| compound | symmetry | system | method | remark | result |
|---|---|---|---|---|---|
| Mg2Cu on In2AsP(110) | - | - | ML-DFT (r2SCAN) | - | interfacial energy 0.08 J m-2 |
| La3Ir3Si2 | #62 | - | ML-DFT (r2SCAN) | - | compression modulus 107 GPa |
| CuGeSiO5 | #62 | (1 0 0) slab | ML-r2SCAN+U | - | ionisation energy 7.76 eV |
| Ge4Te3O10F14 | #2 | - | ML-r2SCAN+rVV10 | - | valence-band hole effective mass 18.4 mₑ |
| LaAg3Sn2 | P6/mmm | (10-13) surface | ML-RPBE | - | E_ads(N) from RPBE -0.06 eV |
| Sc2Zn16Ga | #160 | - | ML-DFT (r2SCAN) | - | ω_p 4.19 eV |
| NaCuUS3 | #63 | - | ML-DFT (r2SCAN) | - | valence-band hole effective mass 6.2 mₑ |
| a-W0.72N0.19Mo0.09 | - | - | ML-DFT (r2SCAN) | a learned potential made the glass | formation energy per atom (E_form) 0.21 eV per atom |
| 4H-SiC covered by a-La0.6Si0.4O1.7 | - | - | ML-r2SCAN with hybrid band edges | a learned potential made the glass; this method failed a lab check | electron injection barrier 1.53 eV |
| Ba2GaNbS6 | #225 | vacant Nb site, in the growth that favours it most | ML-r2SCAN with HSE06 band edges | further charges may be stable | defect formation enthalpy with the Fermi energy at midgap 1.31 eV |
| CaMgO2 | #62 | (0 1 1) slab | ML-RPBE | - | *CO adsorption energy ΔE from RPBE -0.48 eV |
| LaSi2–GaN(0001) interface | - | - | ML-DFT (r2SCAN) | - | interfacial energy 0.67 J m-2 |
| NaNbxSb1−xO3 (x = 0.75)/LaAlxY1−xO3 (x = 0.5) interface grown on BiLuO3(001) | - | - | an ML model of a dielectric-dependent hybrid + SOC | this method failed a lab check | conduction band offset E_c(LaAl0.5Y0.5O3) − E_c(NaNb0.75Sb0.25O3) 3.25 eV |
| MgFe2Ge4O12 | #5 | - | ML-r2SCAN+U | - | valence-band hole effective mass 5.8 mₑ |
| NiBe7 | #225 | - | ML-DFT (r2SCAN) | - | compression modulus 141 GPa |
| a-Te0.29Se0.26Ag0.24Bi0.21 | - | - | ML-r2SCAN+rVV10 | a learned potential made the glass | density 7.05 g cm⁻³ |
| MgNi4Ga3 | #229 | (0 0 1) slab | ML-DFT (PBEsol) | - | E_vac − E_F 3.75 eV |
| In0.5625Ga0.4375As/Al0.1875Ga0.8125Sb on In0.6875Ga0.3125As(001) | - | - | ML-HSE06 + SOC | this method failed a lab check | conduction band offset E_c(Al0.1875Ga0.8125Sb) − E_c(In0.5625Ga0.4375As) 0.99 eV |
| Mo2S | #129 | - | ML-optB86b-vdW | - | formation energy -0.31 eV per atom |
| CaZrO3/BaZrO3 on SrTiO3(001) | - | - | an ML model of a dielectric-dependent hybrid + SOC | this method failed a lab check | conduction band offset E_c(BaZrO3) − E_c(CaZrO3) -0.99 eV |
| In3CoCu2As3O15 | #166 | - | ML-r2SCAN+rVV10 | - | valence-band hole effective mass 9.2 mₑ |
| RhBi–Si(111) interface | - | - | ML-r2SCAN with HSE06 band edges | this method failed a lab check | n-type barrier height 0.59 eV |
| CaSn2O6 | #162 | - | ML-hybrid DFT (HSE06) | - | formation energy -1.70 eV per atom |
| P6_3/mmc V2AlC(0001) on a P6_3mc ZnO(11-20) substrate | - | - | ML-r2SCAN+rVV10 | this method failed a lab check | work of separation per unit area 3.26 J m-2 |